{"formula": "Au₅Si₃S (101̄2)", "sg": "P6₃/mcm", "xc": "ML-GGA-PBEsol", "surface energy γ [J/m²]": 0.59}
{"formula": "K0.5Na0.5NbO3/BaTiO3 on SrTiO3(001)", "xc": "an ML model of a dielectric-dependent hybrid with spin–orbit coupling", "remark": "this method failed a lab check", "E_v(first layer) - E_v(second layer) [eV]": -0.36}
{"formula": "amorphous Si77Sc18Au5 oxide", "xc": "ML-r2SCAN meta-GGA", "remark": "a learned potential made the glass", "E_form [eV/atom]": -2.96}
{"formula": "platinum (Pt)", "case": "dilute limit of Mo doping", "xc": "ML-r2SCAN meta-GGA", "heat of solution with respect to the pure elemental solute [eV]": -1.81}
{"formula": "Co₄Cu₃SnRh (010)", "sg": "P2/c", "xc": "ML-r2SCAN meta-GGA", "work function φ [eV]": 4.70}
{"formula": "Ba₅SrTe₂O₁₂", "sg": "I4₁/a", "xc": "ML-HSE06 hybrid DFT", "predicted bandgap energy [eV]": 5.12}
{"formula": "BaGa4Se7", "sg": "Pc", "xc": "ML-HSE06 with spin-orbit coupling", "predicted bandgap energy [eV]": 2.51}
{"formula": "BaBiF₇ (100)", "sg": "Pa3̄", "case": "from the bulk band edges", "xc": "ML-r2SCAN meta-GGA", "ionisation energy [eV]": 10.05}
{"formula": "Nb2PtSb", "sg": "P4/mmm", "xc": "ML-r2SCAN meta-GGA", "ΔH_f [eV/atom]": -0.40}
{"formula": "Al(111)/ML BiOBr contact", "xc": "ML-r²SCAN+rVV10 with HSE06 band edges", "remark": "this method failed a lab check", "electron injection barrier [eV]": -0.36}
{"formula": "BaCdGeS₄ (110)", "sg": "Ama2", "case": "from the bulk band edges", "xc": "ML-HSE06 hybrid DFT", "ionisation energy [eV]": 6.97}
{"formula": "FeCoPt₆", "sg": "P4/mmm", "xc": "ML-r2SCAN meta-GGA", "ω_p [eV]": 5.51}
{"formula": "LaSn₂Bi₃Pd₁₆", "sg": "P3̄m1", "xc": "ML-r2SCAN meta-GGA", "predicted bandgap energy [eV]": 0.00}
{"formula": "Au₄GaGe", "sg": "P4/mmm", "case": "Au–Ga antisite pair, charge: 0", "xc": "ML-r2SCAN meta-GGA", "defect formation energy E_form of a closely spaced antisite pair [eV]": 0.22}
{"formula": "Ni in Rh at 500 K", "xc": "ML-r2SCAN meta-GGA", "grain-boundary segregation free energy ΔG_seg [eV]": -0.20}
{"formula": "bilayer TaTe2", "xc": "ML-r²SCAN+rVV10", "remark": "this method failed a lab check", "separation energy per unit area [J/m²]": 0.413}